Estimates from a network trained on simulations for known or invented materials

## AlIn2CoN4 [P1]
ML-DFT (r2SCAN) results
hole mass: 1.90 m_e

## (10-10) Zr2Co3Cu surface [P6_3/mmc]
ML-DFT (r2SCAN) results
work function: 3.74 eV

## CuNiCoFeO4 [P2/c]
ML-r2SCAN+U results
mean electron mass: 3.3 electron masses

## PtGa2SiS6 [C2/m]
ML-r2SCAN+rVV10 results
mean electron mass: 0.69 electron masses